Task: estimate the ML-r²SCAN with spin–orbit coupling result for K2NaRhCl6 (space group P-3m1).
Answer: conduction-band spin-splitting coefficient α 0.000 eV Å

Q: What does ML-DFT (r2SCAN) give for MnSnO3 (manganese metastannate) (space group No. 99)?
A: The vibrational Helmholtz free energy at 200 K is 50 meV per atom.

Q: What does ML-r²SCAN+U+rVV10 give for Mn2Br2ClF (space group R-3m)?
A: The spacing between the uppermost valence band and the next one of like spin is 0.01 eV.

Q: What does ML-r²SCAN+rVV10 shifted to the HSE06 gap give for SeOF2 (selenium oxydifluoride) (space group No. 52)?
A: The α at 589 nm (direct transitions only) is 0 per μm.

Q: What does ML-r²SCAN+U+rVV10 give for CrGe4O11 (space group No. 4)?
A: The elastic modulus is 77 GPa.

Q: What does ML-DFT (r2SCAN) give for Y6N3Te2 (space group C2/m)?
A: The formation energy with SOC is -1.6 eV/atom.

Q: What does ML-r²SCAN+rVV10 give for Fd-3m Ag2MoO4(111) on R-3 ScCl3(0001)?
A: The interfacial dipole is 0.7 eV.

Task: estimate the ML-DD-r²SCANH with spin-orbit coupling result for KNbSe2 (space group No. 62).
Answer: lowest direct band-to-band transition energy minus band gap in DD-r2SCANH 0.05 eV

Q: What does ML-r²SCAN+U and HSE06 give for Ca23PdZr4O32 (space group No. 65)?
A: The maximum IR mode intensity is 4918 km/mol.

Task: estimate the ML-r²SCAN+rVV10 shifted to the HSE06 gap result for K4Ti2S11 (space group No. 2).
Answer: zero-frequency electronic birefringence Δn(0) 0.27

Q: What does ML-DFT (r2SCAN) give for VPd5Au4 (space group No. 123)?
A: The imaginary dielectric function ε_2 (interband only) at 2 eV is 19.

Task: estimate the ML-DFT (r2SCAN) result for Ba6RhS (space group No. 148).
Answer: rms Fermi velocity ⟨v_F²⟩^(1/2) 2.5 ×10⁵ m/s

Task: estimate the ML-DFT (r2SCAN) result for TlIn2GaF6 (space group R-3).
Answer: maximum phonon gap 54 cm⁻¹

Task: estimate the ML-r²SCAN+U result for TaMnO4 (space group No. 7).
Answer: volume 11 Å3/atom

Task: estimate the ML-r²SCAN+rVV10 shifted to the HSE06 gap result for NaBaScS3 (space group P-1).
Answer: long-wavelength refractive index 2.2

Q: What does ML-DFT (r2SCAN) give for Ba2Mg4AgP3 (space group No. 115)?
A: The light transmittance τ_v of a 10 nm layer is 50 %.